{"formula": "Mn2MoZn", "sg": "P4/mmm", "xc": "ML-DFT (r2SCAN)", "Young's modulus of elasticity [GPa]": 183}
{"formula": "C16H20Cl2CuS4O10", "sg": "P-1", "xc": "ML-r2SCAN+rVV10 shifted to the HSE06 gap", "direct optical absorption coefficient α at λ = 589 nm [per μm]": 0.0}
{"formula": "C2Co3Hf5SiTe2", "sg": "Pm", "xc": "ML-DFT (r2SCAN)", "density of states at the Fermi level [per eV per atom]": 0.364}
{"formula": "C3S2TeY6", "sg": "C2/m", "xc": "ML-DFT (r2SCAN)", "E_coh (SOC) [eV atom⁻¹]": 5.96}
{"formula": "FePdP", "sg": "Pnma", "xc": "ML-DFT (r2SCAN)", "C44 [GPa]": 60.0}
{"formula": "BaCaGeS4", "sg": "P21/m", "xc": "ML-r2SCAN + SOC", "conduction-band spin splitting Δc [meV]": 0.0}
{"formula": "Nb2Co2AlSb", "sg": "I-42d", "xc": "ML-DFT (r2SCAN)", "vibrational Helmholtz energy A_vib at 50 K [meV atom⁻¹]": 41.4}
{"formula": "GeMn2O5", "sg": "Pnnm", "xc": "ML-r2SCAN+U", "density of states effective mass of holes [m0]": 5.5}
{"formula": "Co2In3Ir", "sg": "Cmmm", "xc": "ML-DFT (r2SCAN)", "C13 [GPa]": 110}
{"formula": "CaSe2", "sg": "C2/c", "case": "at T = 300 K", "xc": "ML-r2SCAN+rVV10", "κ-weighted median phonon relaxation time [ps]": 6.8}
{"formula": "IrLa3Rh", "sg": "C2/m", "xc": "ML-DFT (r2SCAN)", "minimum principal-axis bare plasma energy ħω_p,min [eV]": 2.36}
{"formula": "C6H18I6N2Pb", "sg": "P21/c", "xc": "ML-r2SCAN+rVV10 shifted to the HSE06 gap", "absorption threshold for vertical transitions at α = 1 μm⁻¹ [eV]": 2.80}
{"formula": "As2C2FeTi3", "sg": "P3m1", "xc": "ML-DFT (r2SCAN)", "Young's modulus of elasticity [GPa]": 217}
{"formula": "Au7Cu4Ge", "sg": "Pm", "xc": "ML-DFT (r2SCAN)", "ε″ (interband, 0.75 eV)": 77}
{"formula": "Li2BaNpF8", "sg": "C2", "xc": "ML-r2SCAN+U", "magnetization [T]": 0.211}
{"formula": "AsRh2Sn", "sg": "P4/mmm", "xc": "ML-r2SCAN+rVV10", "plasmonic figure of merit −ε′/ε″ at 633 nm": 0.05}
{"formula": "Br4CsK2Tl", "sg": "P2/m", "xc": "ML-r2SCAN+rVV10", "predicted min. direct gap (incl. SOC) [eV]": 3.90}
{"formula": "Al2Sn2Bi", "sg": "P4/mbm", "xc": "ML-r2SCAN+rVV10", "reflectivity (650 nm) [%]": 84.5}
{"formula": "Au4BaSi", "sg": "Cmcm", "xc": "ML-DFT (r2SCAN)", "ρ0λ along the best axis [×10⁻¹⁶ Ω m²]": 19.3}
{"formula": "Ca4Cd8Ge2IrRu", "sg": "Pccm", "xc": "ML-DFT (r2SCAN)", "Fermi velocity vF (rms) [×10⁵ m/s]": 4.25}
{"formula": "Ba2GaLaO5", "sg": "Imma", "xc": "ML-DFT (r2SCAN)", "phonon contribution to the static permittivity": 23.4}
{"formula": "BiFMo2O7", "sg": "P2/c", "case": "at T = 300 K", "xc": "ML-DFT (r2SCAN)", "κ_lat (c axis) [W/mK]": 1.91}
{"formula": "BrCl5Cs2Os", "sg": "I4mm", "xc": "ML-r2SCAN+rVV10", "mn* parallel to the (001) plane [m0]": 16.2}
{"formula": "CoRu3", "sg": "Pmmn", "xc": "ML-DFT (r2SCAN)", "maximum local spin magnetic moment μ_spin within a sphere [Bohr magnetons]": 1.48}
{"formula": "AgLa6Pt", "sg": "Amm2", "xc": "ML-DFT (r2SCAN)", "C33 [GPa]": 49}
{"formula": "Al11AsO15", "sg": "P1", "xc": "ML-hybrid DFT (HSE06)", "index of refraction": 1.76}
{"formula": "Li2Nb4O11", "sg": "C2/c", "xc": "ML-r2SCAN + SOC", "conduction-band spin splitting Δc [meV]": 0.0}
{"formula": "O4Se3Y4", "sg": "Amm2", "xc": "ML-DFT (r2SCAN)", "polaron binding energy Ep (holes) [meV]": 66}
{"formula": "BaCa2O8P2", "sg": "P21/c", "xc": "ML-r2SCAN+U and HSE06", "reflectance in the transparent region below the gap": 0.0587}
{"formula": "Ca3Gd13O9Si8", "sg": "Fmm2", "xc": "ML-DFT (r2SCAN)", "widest phononic band gap [cm^-1]": 30}
{"formula": "La2Zn2SbPO2", "sg": "P4mm", "xc": "ML-DFT (r2SCAN)", "C11 [GPa]": 158}
{"formula": "film of cubic Mg2Sn (110) on skutterudite IrAs3 (110)", "xc": "ML-r2SCAN+rVV10", "interfacial dipole [eV]": -0.49}